Rough figures, taken from calculations and perturbed at random

{"formula": "α-alumina", "case": "C atom occupying an Al lattice site paired with a C atom occupying an Al lattice site", "xc": "approximate HSE06", "remark": "the host may rearrange around C_Al–C_Al(0); C_Al–C_Al(0) may not be converged", "(0/-2) defect level above the top of the valence band [eV]": 5.39}
{"formula": "alpha-quartz SiO2", "sg": "P3221", "case": "As on Si's site next to F on O's site", "xc": "approximate HSE06", "remark": "the host may rearrange around F_O(0)", "binding energy (energy released on pairing) for neutral defects [eV]": 5.57}
{"formula": "bixbyite In2O3", "sg": "Ia-3", "case": "Al on In's site next to N on O's site", "xc": "approximate HSE06", "remark": "the host may rearrange around Al_In–N_O(+5); Al_In–N_O(+5) may not be converged; the host may rearrange around Al_In–N_O(+4)", "(+5/+4) defect level above the top of the valence band [eV]": 0.25}
{"formula": "beta-Ga2O3", "sg": "C2/m", "case": "Be on Ga's site next to Cl on O's site", "xc": "approximate HSE06", "binding energy (energy released on pairing) for Fermi level at the host's own trapped hole's level [eV]": 0.86}
{"formula": "diamond-cubic carbon", "case": "Agᵢ diffusion, q=+1", "xc": "approximate HSE06", "3D migration energy barrier E_m [eV]": 4.12}
{"formula": "rhombohedral perovskite lanthanum aluminate", "case": "Si atom occupying an Al lattice site paired with a La monovacancy", "xc": "approximate HSE06", "binding energy (energy released on pairing) for (Si_Al-V_La)′′ formed from Si_Al• + V_La′′′ [eV]": 0.34}
{"formula": "germanium (Ge)", "case": "C on a lattice site paired with the O interstitial", "xc": "approximate HSE06", "binding energy (energy released on pairing) for (C_Ge-Oᵢ)× formed from C_Ge× + Oᵢ× [eV]": 0.18}
{"formula": "zinc-blende GaAs", "sg": "F-43m", "case": "Be on Ga's site next to Cu on Ga's site", "xc": "approximate HSE06", "(-1/-2) defect level below the bottom of the conduction band [eV]": 0.86}
{"formula": "aluminum nitride (AlN)", "case": "Ga atom occupying an Al lattice site paired with a Si atom occupying an Al lattice site", "xc": "approximate HSE06", "(+1/-1) defect level above the top of the valence band [eV]": 5.45}
{"formula": "monoclinic HfO2", "sg": "P21/c", "case": "interstitial O", "xc": "approximate HSE06", "(0/-2) defect level above the top of the valence band [eV]": 2.32}
{"formula": "zinc oxide (ZnO)", "case": "Cu atom occupying a Zn lattice site paired with a S atom occupying an O lattice site", "xc": "approximate HSE06", "remark": "Cu_Zn–S_O can rearrange into a lower defect", "binding energy (energy released on pairing) for (Cu_Zn-S_O)• formed from Cu_Zn• + S_O× [eV]": 0.62}
{"formula": "zinc-blende ZnS", "sg": "F-43m", "case": "Al on Zn's site next to Al on Zn's site", "xc": "approximate HSE06", "(+2/0) defect level above the top of the valence band [eV]": 2.94}
{"formula": "bulk 2H-molybdenum disulfide", "case": "Crᵢ diffusion, q=+1, unpaired electrons: 5", "xc": "approximate HSE06", "E_m in the (0 0 1) plane [eV]": 0.69}
{"formula": "monoclinic ZrO2", "sg": "P21/c", "case": "Al on Zr's site next to a vacancy of O", "xc": "approximate HSE06", "remark": "at or just beyond a band edge in HSE06", "(-1/-2) defect level above the top of the valence band [eV]": 5.82}
{"formula": "bromellite (beryllium oxide)", "case": "Li atom occupying a Be lattice site paired with a Li atom occupying a Be lattice site", "xc": "approximate HSE06", "(0/-1) defect level above the top of the valence band [eV]": 1.08}
{"formula": "gallium nitride (GaN)", "case": "Li atom occupying a Ga lattice site paired with a Mg atom occupying a Ga lattice site", "xc": "approximate HSE06", "binding energy (energy released on pairing) for (Li_Ga-Mg_Ga)′ formed from Li_Ga× + Mg_Ga′ [eV]": 0.04}
{"formula": "MgO", "sg": "Fm-3m", "case": "Na on Mg's site next to Ti on Mg's site", "xc": "approximate HSE06", "(0/-1) defect level below the bottom of the conduction band [eV]": 1.18}
{"formula": "IGZO (InGaZnO₄)", "sg": "#10", "case": "Al atom occupying a Ga lattice site paired with a N atom occupying an O lattice site, alloy in an ordered configuration", "xc": "approximate HSE06", "remark": "Al_Ga–N_O(+5) may not be converged; Al_Ga–N_O(+4) has rearranged away from the named sites; Al_Ga–N_O(+4) may not be converged", "(+5/+4) defect level above the top of the valence band [eV]": 0.49}
{"formula": "HZO (HfZrO₄)", "sg": "#7", "case": "Mg atom occupying a Hf lattice site paired with a Mg atom occupying a Hf lattice site, alloy in an ordered configuration", "xc": "approximate HSE06", "remark": "the host may rearrange around Mg_Hf–Mg_Hf(0); the host may rearrange around Mg_Hf–Mg_Hf(-2)", "(0/-2) defect level above the top of the valence band [eV]": 1.2}
{"formula": "4H-silicon carbide", "case": "B atom occupying a Si lattice site paired with the C self-interstitial", "xc": "approximate HSE06", "binding energy (energy released on pairing) for Fermi level at the conduction band minimum [eV]": 0.9}
{"formula": "hafnon (hafnium silicate)", "case": "B atom occupying a Si lattice site paired with an O monovacancy", "xc": "approximate HSE06", "remark": "B_Si–v_O(-4) has rearranged away from the named sites; some electrons of B_Si–v_O(-4) may be the host's own; B_Si–v_O(-4) may not be converged; B_Si–v_O(-5) has rearranged away from the named sites; some electrons of B_Si–v_O(-5) may be the host's own; B_Si–v_O(-5) may not be converged", "(-4/-5) defect level above the top of the valence band [eV]": 6.67}
{"formula": "orthorhombic yttrium fluoride", "case": "Taᵢ diffusion, q=+2, unpaired electrons: 1", "xc": "approximate HSE06", "migration barrier E_m in the [0 1 0] direction [eV]": 1.57}
{"formula": "InP", "sg": "F-43m", "case": "Ge migration by the interstitial mechanism, zinc-blende, charge +2", "xc": "approximate r²SCAN", "3D migration energy barrier E_m [eV]": 1.38}
{"formula": "gallium antimonide (GaSb)", "case": "Arᵢ diffusion, q=0", "xc": "approximate HSE06", "3D migration energy barrier E_m [eV]": 1.29}